Neural-network predictions for possibly hypothetical materials

Compound  Space group  Theory  Fermi-level density of states [per eV per atom]
Al2MnNi8  Pmma  ML-DFT-r2SCAN  0.64
ClTi5C4  C2/m  ML-DFT-r2SCAN  0.35
CaRuSi3  I4mm  ML-DFT-r2SCAN  0.47
Ca4Ga6In8MgY  I-4m2  ML-DFT-r2SCAN  0.32
AsSiTi  P-62m  ML-DFT-r2SCAN  0.38
HfCu15Sb4  P4/mmm  ML-DFT-r2SCAN  0.29
CoRh4Zn2Pt  P4/mmm  ML-DFT-r2SCAN  0.7
Au2B2La  Fddd  ML-DFT-r2SCAN  0.39
NiRh2Se2  Ibam  ML-DFT-r2SCAN  0.34
AgMg27Ni12Zr36  Pmmm  ML-DFT-r2SCAN  0.69
IrGe  Amm2  ML-DFT-r2SCAN  0.42
AlNiV2  Cmcm  ML-DFT-r2SCAN  0.69
Bi2Cd2In3  C2/m  ML-r2SCAN+rVV10  0.38
Ag2Ca8Sn  Cm  ML-DFT-r2SCAN  0.59
Eu3GaNa3P4  P6_3mc  ML-DFT-r2SCAN  0.08
EuC6  P63/mmc  ML-DFT-r2SCAN  0.23
Pt7Te2Y3  R-3m  ML-DFT-r2SCAN  0.52
Ir2SnSr6  Immm  ML-DFT-r2SCAN  0.45
Au3MgSe8Ti3  R-3m  ML-DFT-r2SCAN  0.36
NiRhSi2  Pmm2  ML-DFT-r2SCAN  0.28
Ba2GePd  Pmma  ML-r2SCAN+rVV10  0.32
SrLaNiF2  I4/mmm  ML-DFT-r2SCAN  0.39
GeIr2Y5  I4/mcm  ML-DFT-r2SCAN  0.9
Au5MgZn6  Immm  ML-DFT-r2SCAN  0.23